# Properties predicted by machine learning for known or invented materials

- Au2AsTe2 (P6_3/mmc), (0001) face: ML-RPBE E_ads of COOH (RPBE) 0.47 eV
- Si2ZrS3 (P2_1/m), (100) face: an ML model of the study of adsorption in HSE06+D4 (starting from r2SCAN+rVV10's structures) ΔE_ads of S (HSE06-D4) 0.44 eV
- LaP (Fm-3m), (100) face: ML-DFT-r2SCAN ΔE_OH* (r2SCAN) -0.19 eV
- Ta5Co4P4 (I4/m), (001) surface: ML-DFT-r2SCAN DFT-r2SCAN adsorption energy of atomic hydrogen -0.99 eV
- KPd6Si2 (P-1), (101) face: an ML model of the study of adsorption in HSE06 (starting from r2SCAN's structures) E_ads of OH (HSE06) -0.41 eV
- MgIrSi (F-43m), (111) face: an ML model of the study of adsorption in HSE06 (starting from r2SCAN's structures) E_ads of H2O (HSE06) -0.83 eV
- MgAs2P4 (I-4), (110) face: an ML model of the study of adsorption in HSE06+D4 (starting from r2SCAN+rVV10's structures) ΔE_ads of H (HSE06-D4) -0.22 eV
- MoPt5 (Cmmm), (112) face: ML-DFT-r2SCAN DFT-r2SCAN adsorption energy of atomic hydrogen -0.65 eV